Estimates for ideal, clean interfaces

1. Cmce CoGe2(110) on P21/c Co2Al9(011): estimated r²SCAN+rVV10 work of separation per unit area 2.91 J m-2
2. P63/mmc Tl(0001) on P63/mmc Mg(0001): estimated r²SCAN+rVV10 work of separation per unit area 1.06 J m-2
3. tetragonal YB4(001) on top of hexagonal MoC(10-10): estimated r²SCAN+rVV10 work of separation per unit area 3.33 J m-2
4. tetragonal PdHg(101) on top of GaSe(0001) [P-6m2]: estimated r²SCAN+rVV10 (remark: this method failed a lab check: work of separation) work of separation per unit area 0.45 J m-2